# Neural-network predictions for known or invented materials (not simulated directly)

* YCu2–Si(110) interface, with Pt segregated at the interface: ML-r²SCAN interfacial energy γ -0.65 J/m²